formula, symmetry, case, method, remark, result
amorphous SiTaMgYOx (Si:Ta:Mg:Y = 59:27:10:4), -, -, an ML model of a learned potential, -, mass density ρ_m 3.8 g cm⁻³
Re(0001)/Sr-terminated SrSnO3(010) interface, -, -, ML-r2SCAN+rVV10, this method failed a lab check, work of separation W_sep 1.0 J m⁻²
Br13 Cl1 Mg1 Nb4, "P-31c, no. 163", -, ML-r2SCAN+rVV10, without LO-TO splitting, highest optical phonon frequency at Γ 363 cm⁻¹
MgFe4V2O12, Cm, at 300 K, ML-r2SCAN+U, -, κ_L (isotopically pure) 4 W/(m K)
amorphous Si70Nb30 oxide, -, -, ML-DFT (r2SCAN), a learned potential made the glass, total dielectric constant (electronic + ionic) 6.4
1T-TaS2–1L PtTe2 interface, -, -, ML-r2SCAN+rVV10 with HSE06 band edges, this method failed a lab check, n-type Schottky barrier height 0.8 eV
Nb1 Ti8 V7, "P4/mmm, no. 123", -, ML-DFT (r2SCAN), -, electron-phonon resistivity at 300 K 115 μΩ cm
Ba3CaS4, Cmmm, "(120) surface, from the bulk band edges", ML-hybrid DFT (HSE06), -, ionization potential (IP) 4.8 eV
Nb6 Ni2 Pt5 Zn1, "Pmmn, no. 59", -, ML-DFT (r2SCAN), -, electron-phonon resistivity at 300 K 35 μΩ cm
a-SiO2/a-HfO2 heterostructure with a ternary oxide interlayer of 50 cation% Gd and 50 cation% Sr, -, -, ML-DFT (r2SCAN), a learned potential made the glass; this method failed a lab check; the HfO2 is largely crystalline, threshold voltage shift ΔV_th -0.86 V
Pd(100)–1L MoSi2N4 interface, -, -, ML-r2SCAN+rVV10, -, unrelaxed work of adhesion 0.7 J m⁻²
rhodium in copper at 900 K, -, -, ML-DFT (r2SCAN), -, grain boundary segregation free energy -0.1 eV
amorphous Si57Mg34Co9 oxide, -, -, ML-r2SCAN with HSE06's shift, a learned potential made the glass; this method failed a lab check, estimated Tauc-plot optical bandgap 5.0 eV
Cu1 O13 Ti6, "P-1, no. 2", -, ML-DFT (r2SCAN), -, estimated band-gap energy 1.1 eV
Mg4 S1 Te3, "P-43m, no. 215", -, ML-hybrid DFT (HSE06), -, shear modulus G 15 GPa
amorphous Nb0.7Si0.3O2.35 on InGaAs2, -, -, ML-r2SCAN with hybrid band edges, a learned potential made the glass; this method failed a lab check, conduction band offset (Nb0.7Si0.3O2.35 relative to InGaAs2) 1.6 eV
Y6BiP3S2, C2/m, "Y and Bi on each other's sites, charge: 0", ML-DFT (r2SCAN), -, total energy change on exchanging the positions of two nearby atoms 5.7 eV
"β-Al0.25In0.25Ga1.5O3/β-Bi0.75In0.5Sc0.75O3 heterostructure, pseudomorphic on β-AlGaO3(−201)", -, -, an ML model of a dielectric-dependent hybrid+SOC, this method failed a lab check, conduction-band edge of β-Bi0.75In0.5Sc0.75O3 above that of β-Al0.25In0.25Ga1.5O3 0.0 eV
Cd1 Cu1 O2, "C2/m, no. 12", H(i), ML-r2SCAN with HSE06 band edges, further charges may be stable, charge-state transition level (+/0) referenced to the VBM 1.9 eV
amorphous GaHfOx (Ga:Hf = 52:48), -, -, ML-r2SCAN with HSE06's shift, a learned potential made the glass; this method failed a lab check, estimated Tauc-plot optical bandgap 4.8 eV
Fm-3m NaBr(110)/R-3m Ba2NF(10-14) junction, -, -, ML-r2SCAN+rVV10 with HSE06 band edges, -, valence-band edge of NaBr above that of Ba2NF -3.1 eV
Ge1 Mg5 Pt4, "P4/mmm, no. 123", -, ML-DFT (r2SCAN), -, estimated band-gap energy 0.0 eV
Al2S3, I41/amd, "P on S's site, in the growth that favours it most", ML-r2SCAN with HSE06 band edges, further charges may be stable, defect formation enthalpy with the Fermi energy at midgap 1.1 eV
TiY2Mo, Immm, (112) surface, ML-DFT (r2SCAN), -, workfunction 3.5 eV
Mg2 Nb1 O6 V1, "R3, no. 146", -, ML-r2SCAN+U, -, bulk modulus 180 GPa
B4 O12 Sc3 Y1, "P-1, no. 2", -, ML-DFT (r2SCAN), -, electronic contribution to the dielectric constant 3.5
Na2 P2 Th1, "P-3m1, no. 164", -, ML-DD-RSH-CAM with spin-orbit coupling, -, estimated band-gap energy 2.0 eV
As1 Ge18 H13 O4, "P-1, no. 2", -, ML-r2SCAN+rVV10, -, hole effective mass m_p* 1.0 m_0
Ba2Si3O8 (dibarium trisilicate), "P21, no. 4", for T = 300 K, ML-DFT (r2SCAN), -, κ_L (isotopically pure) 1.4 W/(m K)
Ir9 Os2 Pb6, "I4/mcm, no. 140", (110) face, ML-RPBE, -, E_ads of CH3 (RPBE) 0.8 eV
Na3 O1 P1 Se3, "I213, no. 199", "(100) face, from the bulk band edges", ML-DFT (r2SCAN), -, ionization potential (IP) 5.3 eV
HfCeC2, R-3m, -, ML-DFT (r2SCAN), -, estimated band-gap energy 0.0 eV